At the ML-r2SCAN level, crystalline W3Mo on amorphous ZrO2 (remark: a learned potential made the glass) shows a unrelaxed work of separation of 2.93 J/m².